Surrogate-model predictions for materials that may not exist

GaNb16O64Sc15 (C2) by ML-HSE06 → predicted VBM–CBM gap 4.95 eV
SrMnPBr (P4/nmm) by ML-HSE06 → predicted VBM–CBM gap 1.88 eV
BiLaS3 (Pnma) by ML-HSE06 → predicted VBM–CBM gap 2.07 eV
BiKSeTe (Cc) by ML-HSE06 → predicted VBM–CBM gap 1.49 eV
BeGa2GeP4 (I-42m) by ML-HSE06 → predicted VBM–CBM gap 1.74 eV
Li2SrSiS4 (I-42m) by an ML model of an optimally tuned hybrid with spin-orbit coupling → predicted VBM–CBM gap 4.68 eV
O13P4Rb2Se (P-1) by ML-HSE06 → predicted VBM–CBM gap 5.21 eV
C9H10AgNO3 (P2_1) by ML-HSE06 → predicted VBM–CBM gap 4.22 eV